{"compound": "Er₃CuSnS₇", "space_group": "P6₃, No. 173", "system": "magnesium at the erbium position (Mg_Er)", "method": "ML-hybrid DFT (HSE06)", "remark": "further charges may be stable; 4f levels left out", "ε(0/-1) − Ev [eV]": 0.5}
{"compound": "ZnBeGe₂N₄", "space_group": "I4̄, No. 82", "system": "iron at the zinc position (Fe_Zn)", "method": "ML-r2SCAN with HSE06 band edges", "remark": "further charges may be stable", "ε(0/-1) − Ev [eV]": 3.8}
{"compound": "Ba₂MgC₆O₆N₆", "space_group": "R3̄, No. 148", "system": "lithium at the magnesium position (Li_Mg)", "method": "ML-hybrid DFT (HSE06)", "remark": "further charges may be stable", "ε(0/-1) − Ev [eV]": 0.6}
{"compound": "K₂YScS₄", "space_group": "P2/m, No. 10", "system": "magnesium at the scandium position (Mg_Sc)", "method": "ML-r2SCAN with HSE06 band edges", "remark": "further charges may be stable", "ε(0/-1) − Ev [eV]": 0.4}
{"compound": "BiSbTe3", "space_group": "R3m", "system": "V on Bi's site", "method": "ML-hybrid DFT (HSE06)", "remark": "further charges may be stable", "ε(0/-1) − Ev [eV]": 0.2}
{"compound": "CaF₂", "space_group": "P4₂/mnm, No. 136", "system": "fluorine self-interstitial (Fᵢ)", "method": "ML-r2SCAN with HSE06 band edges", "remark": "further charges may be stable", "ε(0/-1) − Ev [eV]": 2.5}
{"compound": "CuInGeSe₄", "space_group": "I4̄, No. 82", "system": "tin at the indium position (Sn_In)", "method": "ML-DD-RSH-CAM", "remark": "further charges may be stable", "ε(0/-1) − Ev [eV]": 1.9}
{"compound": "ZnS", "space_group": "F-43m", "system": "Nd on Zn's site", "method": "ML-r2SCAN with HSE06 band edges", "remark": "further charges may be stable; 4f levels left out", "ε(0/-1) − Ev [eV]": 3.4}
{"compound": "RbK₄Np₃O₁₂", "space_group": "P2₁/c, No. 14", "system": "neptunium vacancy (V_Np)", "method": "ML-r2SCAN with HSE06 band edges", "remark": "further charges may be stable", "ε(0/-1) − Ev [eV]": 1.5}
{"compound": "Ba₃MgSb₂O₉", "space_group": "P6₃/mmc, No. 194", "system": "germanium at the antimony position (Ge_Sb)", "method": "ML-hybrid DFT (HSE06)", "remark": "further charges may be stable", "ε(0/-1) − Ev [eV]": 1.1}
{"compound": "Ag₂CdGeSe₂S₂", "space_group": "C2, No. 5", "system": "sulfur vacancy (V_S)", "method": "ML-r2SCAN with HSE06 band edges", "remark": "further charges may be stable", "ε(0/-1) − Ev [eV]": 1.2}
{"compound": "SiO₂", "space_group": "Cc, No. 9", "system": "bismuth at the silicon position (Bi_Si)", "method": "ML-r2SCAN with HSE06 band edges", "remark": "further charges may be stable", "ε(0/-1) − Ev [eV]": 3.7}
{"compound": "Cs6CdSe4", "space_group": "P63mc", "system": "Se vacancy", "method": "ML-r2SCAN+rVV10 with HSE06 band edges", "remark": "further charges may be stable", "ε(0/-1) − Ev [eV]": 2.7}
{"compound": "LaBi₃Se₆", "space_group": "P2₁/m, No. 11", "system": "zinc at the lanthanum position (Zn_La)", "method": "ML-r2SCAN+rVV10 with HSE06 band edges", "remark": "further charges may be stable", "ε(0/-1) − Ev [eV]": 0.1}
{"compound": "ordered Hg₀.₂₅Cd₀.₇₅Te", "space_group": "Pmn2₁, No. 31", "system": "gallium at the mercury position (Ga_Hg)", "method": "ML-r2SCAN+rVV10 with HSE06 band edges", "remark": "further charges may be stable", "ε(0/-1) − Ev [eV]": 1.3}
{"compound": "Ba₂AlNbO₆", "space_group": "Fm3̄m, No. 225", "system": "sodium at the barium position (Na_Ba)", "method": "ML-r2SCAN with HSE06 band edges", "remark": "further charges may be stable", "ε(0/-1) − Ev [eV]": 0.5}
{"compound": "Li₃CaCuTe₃", "space_group": "R3m, No. 160", "system": "tellurium self-interstitial (Teᵢ)", "method": "ML-hybrid DFT (HSE06)", "remark": "further charges may be stable", "ε(0/-1) − Ev [eV]": 1.5}
{"compound": "Ga3AlP4", "space_group": "I-42m", "system": "P on Ga's site", "method": "ML-r2SCAN with HSE06 band edges", "remark": "further charges may be stable", "ε(0/-1) − Ev [eV]": 2.0}
{"compound": "CdGaSbSe", "space_group": "R3m, No. 160", "system": "nickel at the cadmium position (Ni_Cd)", "method": "ML-r2SCAN+rVV10 with HSE06 band edges", "remark": "further charges may be stable", "ε(0/-1) − Ev [eV]": 0.5}
{"compound": "AgCd₂AlTe₄", "space_group": "I4̄2m, No. 121", "system": "magnesium at the aluminum position (Mg_Al)", "method": "ML-r2SCAN+rVV10 with HSE06 band edges", "remark": "further charges may be stable", "ε(0/-1) − Ev [eV]": 0.1}
{"compound": "CdSbS₂F", "space_group": "Pmna, No. 53", "system": "silicon at the antimony position (Si_Sb)", "method": "ML-r2SCAN with HSE06 band edges", "remark": "further charges may be stable", "ε(0/-1) − Ev [eV]": 1.2}
{"compound": "NaTlF₄", "space_group": "P3₁21, No. 152", "system": "thallium self-interstitial (Tlᵢ)", "method": "ML-r2SCAN with HSE06 band edges", "remark": "further charges may be stable", "ε(0/-1) − Ev [eV]": 4.5}
{"compound": "Ga2TeS2", "space_group": "I41md", "system": "N on S's site", "method": "ML-hybrid DFT (HSE06)", "remark": "further charges may be stable", "ε(0/-1) − Ev [eV]": 0.7}
{"compound": "KLiBeH₄", "space_group": "P4/m, No. 83", "system": "hydrogen self-interstitial (Hᵢ)", "method": "ML-r2SCAN with HSE06 band edges", "remark": "further charges may be stable", "ε(0/-1) − Ev [eV]": 3.5}
{"compound": "ordered Mg₀.₂Zn₀.₈S", "space_group": "P3m1, No. 156", "system": "sulfur vacancy (V_S)", "method": "ML-hybrid DFT (HSE06)", "remark": "further charges may be stable", "ε(0/-1) − Ev [eV]": 3.2}
{"compound": "Ba₁₆PO₁₅", "space_group": "Im3̄m, No. 229", "system": "germanium at the phosphorus position (Ge_P)", "method": "ML-r2SCAN with HSE06 band edges", "remark": "further charges may be stable", "ε(0/-1) − Ev [eV]": 1.1}
{"compound": "KCaWReO8", "space_group": "I-4", "system": "W vacancy", "method": "ML-r2SCAN with HSE06 band edges", "remark": "further charges may be stable", "ε(0/-1) − Ev [eV]": 3.1}
{"compound": "BeZnTe2", "space_group": "I-42d", "system": "Li on Be's site", "method": "ML-r2SCAN+rVV10 with HSE06 band edges", "remark": "further charges may be stable", "ε(0/-1) − Ev [eV]": 0.1}
{"compound": "Sc₂TeSe₂", "space_group": "Immm, No. 71", "system": "magnesium at the scandium position (Mg_Sc)", "method": "ML-r2SCAN+rVV10 with HSE06 band edges", "remark": "further charges may be stable", "ε(0/-1) − Ev [eV]": 0.0}
{"compound": "Ba2MgAl2As4", "space_group": "C2/m", "system": "interstitial Al", "method": "ML-DD-RSH-CAM", "remark": "further charges may be stable", "ε(0/-1) − Ev [eV]": 1.0}
{"compound": "As₂O₅", "space_group": "Pnma, No. 62", "system": "oxygen self-interstitial (Oᵢ)", "method": "ML-hybrid DFT (HSE06)", "remark": "further charges may be stable", "ε(0/-1) − Ev [eV]": 2.8}
{"compound": "La3Mg2B4O15", "space_group": "Fmm2", "system": "Mg on B's site", "method": "ML-hybrid DFT (HSE06)", "remark": "further charges may be stable", "ε(0/-1) − Ev [eV]": 0.7}